Values estimated by a neural network for real and hypothetical materials

With ML-r²SCAN+U and HSE06, we obtain for Ni15AlO16 (P4/mmm) a strongest IR peak position of 427 1/cm.
With ML-r²SCAN and HSE06, we obtain for AgCuAsO4 (P21/c) a strongest IR peak position of 773 1/cm.
Calculations on Cs2GeH4 (Pnma) with ML-r2SCAN yield a strongest IR peak position of 1078 1/cm.
With ML-r2SCAN, we obtain for HgSrO2 (R-3m) a strongest IR peak position of 534 1/cm.
With ML-r2SCAN, we obtain for PaSbO5 (Pmma) a strongest IR peak position of 536 1/cm.
With ML-r²SCAN+rVV10 and r²SCAN, we obtain for LaCuTeSe (P21/c) a strongest IR peak position of 146 1/cm.
With ML-r²SCAN+rVV10 and r²SCAN, we obtain for Gd2Zr4Mo3O20 (C2/m) a strongest IR peak position of 673 1/cm.
Calculations on Y3MnGaS7 (P63) with ML-r²SCAN and HSE06 yield a strongest IR peak position of 189 1/cm.
Calculations on CsGdS2 (P63/mmc) with ML-r²SCAN+rVV10 and r²SCAN yield a strongest IR peak position of 171 1/cm.
Calculations on BeAl4S7 (C2/m) with ML-r2SCAN yield a strongest IR peak position of 400 1/cm.
With ML-PBEsol+U, we obtain for Ba6Ra12Zn5Ni10O45 (R32) a strongest IR peak position of 494 1/cm.
With ML-r²SCAN and HSE06, we obtain for LiAgGa2O4 (P-3m1) a strongest IR peak position of 359 1/cm.